ML-r²SCAN gives SbLaIr4 [F-43m] an incompressibility of 214 GPa.